Output of a DFT surrogate for known or invented materials (not first-principles results)

crystal  symmetry  functional  bare plasma frequency ωpl [eV]
orthorhombic CoMn3Sb2  Ibam, no. 72  ML-r2SCAN  2.20